Estimated by a model fitted to DFT

At the estimated r2SCAN+rVV10 level, AlInP<sub>2</sub>(100) [zincblende (110)]/LaCuOS(102) shows a W<sub>sep</sub> of 1.1 J/m^2.
According to estimated r2SCAN+rVV10, Al(110)/InS(010) (remark: this method failed a lab check: work of separation) has a W<sub>sep</sub> of 1.22 J/m^2.
According to estimated r2SCAN+rVV10, ScSi(010)/Si<sub>3</sub>Ge(112) [diamond structure (110)] (remark: this method failed a lab check: work of separation) has a W<sub>sep</sub> of 2.13 J/m^2.
At the estimated r2SCAN+rVV10 level, LaZn(100)/orthorhombic CsPbBr<sub>3</sub>(010) (remark: this method failed a lab check: work of separation) shows a W<sub>sep</sub> of 1.47 J/m^2.
According to estimated r2SCAN+rVV10, KN<sub>3</sub>(112)/AgGaSe<sub>2</sub>(110) has a W<sub>sep</sub> of 0.31 J/m^2.
According to estimated r2SCAN+rVV10, Rh(110)/CaZn<sub>2</sub>P<sub>2</sub>(10-11) (remark: this method failed a lab check: work of separation) has a W<sub>sep</sub> of 2.81 J/m^2.
At the estimated r2SCAN+rVV10 level, Zr<sub>5</sub>Si<sub>3</sub>(10-10)/trigonal Si<sub>3</sub>N<sub>4</sub>(10-10) (remark: this method failed a lab check: work of separation) shows a W<sub>sep</sub> of 3.82 J/m^2.
At the estimated r2SCAN+rVV10 level, ScF<sub>3</sub>(100)/BaSnO<sub>3</sub>(110) shows a W<sub>sep</sub> of 2.04 J/m^2.
At the estimated r2SCAN+rVV10 level, TaSi<sub>2</sub>(0001)/ErMg(110) shows a W<sub>sep</sub> of 3.01 J/m^2.
According to estimated r2SCAN+rVV10, Fm-3m Al(111) on I4/mmm Pa(110) has a W<sub>sep</sub> of 2.66 J/m^2.
At the estimated r2SCAN+rVV10 level, TmAu(110)/ferroelectric orthorhombic HfO<sub>2</sub>(100) (remark: this method failed a lab check: work of separation) shows a W<sub>sep</sub> of 1.81 J/m^2.
According to estimated r2SCAN+rVV10, YAg(110)/Na(110) has a W<sub>sep</sub> of 0.93 J/m^2.
According to estimated r2SCAN+rVV10, Li(110)/IrGe(001) has a W<sub>sep</sub> of 2.65 J/m^2.
At the estimated r2SCAN+rVV10 level, Pt<sub>2</sub>Si(101)/V<sub>3</sub>Sb(100) shows a W<sub>sep</sub> of 3.4 J/m^2.
At the estimated r2SCAN+rVV10 level, fcc Co(111)/SrAgP(10-12) (remark: this method failed a lab check: work of separation) shows a W<sub>sep</sub> of 2.12 J/m^2.
According to estimated r2SCAN+rVV10, Ti<sub>5</sub>Te<sub>4</sub>(110)/BaGeF<sub>6</sub>(10-10) (remark: this method failed a lab check: work of separation) has a W<sub>sep</sub> of 0.41 J/m^2.
At the estimated r2SCAN+rVV10 level, tetragonal HfO<sub>2</sub>(001)/RbI(110) shows a W<sub>sep</sub> of 0.34 J/m^2.
According to estimated r2SCAN+rVV10, Rh(100)/BaSnO<sub>3</sub>(100) (remark: this method failed a lab check: work of separation) has a W<sub>sep</sub> of 2.34 J/m^2.
At the estimated r2SCAN+rVV10 level, I4/mmm La2BiO2(101) on Fm-3m PaAs(100) shows a W<sub>sep</sub> of 1.25 J/m^2.
According to estimated r2SCAN+rVV10, Pnma TiSi(001) on Fm-3m KCl(100) (remark: this method failed a lab check: work of separation) has a W<sub>sep</sub> of 0.46 J/m^2.
According to estimated r2SCAN+rVV10, TlI(010)/ZnSiO<sub>3</sub>(100) has a W<sub>sep</sub> of 1.02 J/m^2.
According to estimated r2SCAN+rVV10, NiSi(111)/RbO(011) (remark: this method failed a lab check: work of separation) has a W<sub>sep</sub> of 0.59 J/m^2.
According to estimated r2SCAN+rVV10, R-3m Ba2PCl(0001) on Pnma BaCu2Se2(001) has a W<sub>sep</sub> of 0.79 J/m^2.
According to estimated r2SCAN+rVV10, Pm-3m TbMg(100) on R-3m B6O(01-12) (remark: this method failed a lab check: work of separation) has a W<sub>sep</sub> of 3.83 J/m^2.
At the estimated r2SCAN+rVV10 level, Fm-3m CoSi2(110) on I4/mcm Zr2Ni(110) shows a W<sub>sep</sub> of 4.12 J/m^2.
According to estimated r2SCAN+rVV10, Tm(0001)/CsBr(100) (remark: this method failed a lab check: work of separation) has a W<sub>sep</sub> of 0.59 J/m^2.
According to estimated r2SCAN+rVV10, MgAu(110)/AgSbF<sub>6</sub>(100) (remark: this method failed a lab check: work of separation) has a W<sub>sep</sub> of 1.44 J/m^2.
At the estimated r2SCAN+rVV10 level, Pm-3m YPt3(111) on R-3c InF3(01-12) (remark: this method failed a lab check: work of separation) shows a W<sub>sep</sub> of 1.58 J/m^2.
According to estimated r2SCAN+rVV10, Fm-3m Cu(100) on Pm-3m Ti3InN(110) has a W<sub>sep</sub> of 3.43 J/m^2.
According to estimated r2SCAN+rVV10, Cr(111)/GdVO<sub>4</sub>(100) (remark: this method failed a lab check: work of separation) has a W<sub>sep</sub> of 2.39 J/m^2.
At the estimated r2SCAN+rVV10 level, a film of Li(110) on N-terminated Ti<sub>3</sub>AlN(111) (antiperovskite structure) (remark: this method has passed no lab check, and failed one on pairs that react) shows a W<sub>sep</sub> of 2.08 J/m^2.
At the estimated r2SCAN+rVV10 level, Ta(100)/TiO<sub>2</sub>(112) [I4<sub>1</sub>/amd] (remark: this method failed a lab check: work of separation) shows a W<sub>sep</sub> of 2.3 J/m^2.